Calculated results with some random noise added

| crystal | space group | case | functional | remark | result |
|---|---|---|---|---|---|
| diamond-cubic Ge | Fd-3m | Al_Ge substitutional defect in the first coordination shell of one As atom in place of a host Ge atom | approximate HSE06 | - | binding energy evaluated at the conduction band's bottom 0.75 eV |
| Si2N2O | Cmc21 | complex of substitutional aluminum on the silicon sublattice and a missing nitrogen atom | approximate HSE06 | Al_Si–v_N(+2) can rearrange into a lower defect; Al_Si–v_N can rearrange into a lower defect; v_N(+3) can rearrange into a lower defect; v_N can rearrange into a lower defect | binding energy when E_F lies at the valence band's top 2.05 eV |
| bixbyite In2O3 | Ia-3 | first-neighbour pair formed by C substituting for O and Mo at a site normally held by In | approximate HSE06 | a level of C_O–Mo_In may be missing | binding energy of the complex formed via C_O(+2) + Mo_In(+1) + 2 e⁻ → C_O–Mo_In(+1) 1.65 eV |
| 4H-SiC | - | B on C's site next to Cl on C's site | approximate HSE06 | - | binding energy for E_F pinned at mid-gap 1.13 eV |
| monoclinic ZrO2 | P21/c | Al_Zr-La_Zr complex | approximate HSE06 | the host may rearrange around Al_Zr–La_Zr(0); the host may rearrange around Al_Zr(+1); the host may rearrange around La_Zr(+2) | binding energy (Fermi level at the host's own trapped hole's level) 1.58 eV |
| β-Ga2O3 | - | N substituting for O with a single Ga vacancy as its nearest neighbour | approximate HSE06 | N_O–v_Ga(+1) can rearrange into a lower defect; N_O–v_Ga can rearrange into a lower defect; v_Ga(+1) can rearrange into a lower defect; the host may rearrange around v_Ga(+1); v_Ga can rearrange into a lower defect | binding energy (attraction positive) for N_O(0) + v_Ga(+1) → N_O–v_Ga(+1) 4.68 eV |
| zinc-blende ZnS | - | Ag on Zn's site next to a vacancy of Zn | approximate HSE06 | Ag_Zn–v_Zn can rearrange into a lower defect | pair binding energy at total charge -2 0.39 eV |
| zinc-blende AlAs | F-43m | Te at an As site paired with a V_Al vacancy | approximate HSE06 | v_Al can rearrange into a lower defect | binding energy with the Fermi level at mid-gap 1.31 eV |
| HfO2 | Pca21 | hafnium vacancy beside fluorine on the oxygen site | approximate HSE06 | F_O–v_Hf can rearrange into a lower defect; v_Hf can rearrange into a lower defect | energy released by the reaction F_O(+1) + v_Hf(-2) → F_O–v_Hf(-1) 1.39 eV |
| bulk hexagonal BN | - | single O atom replacing N next to the Al_B substitutional defect | approximate HSE06 | - | binding energy (Fermi level at the valence band's top) 1.67 eV |
| rutile SnO2 | - | complex of Zn on the Sn site and a V_O vacancy | approximate HSE06 | - | energy gain upon Zn_Sn(-2) + v_O(+2) → Zn_Sn–v_O(0) 2.47 eV |
| alpha-Al2O3 | R-3c | Si occupying one Al site and substitutional Cl on the O site on neighbouring sites | approximate HSE06 | - | defect-pair binding energy for Cl_O(+1) + Si_Al(-1) → Cl_O–Si_Al(0) 1.72 eV |